Machine-learning estimates, not calculations

According to ML-predicted DFT-HSE06, Al on Hf's site next to interstitial O in monoclinic HfO2 (space group P21/c) has a binding energy Eb (Al(Hf) (q = 0) + O(i) (q = +2) -> (Al(Hf)-O(i)) (q = +2), > 0 is attractive) of 1.24 eV.